# ML estimates for real and hypothetical materials

Within ML-HSE06 on a learned potential's paths, V_Ba migration in Ba8Th2Mn2SiO17 (space group P-1) (ion charge: 2, path: the easiest) is found to have a migration barrier of 1.5 eV.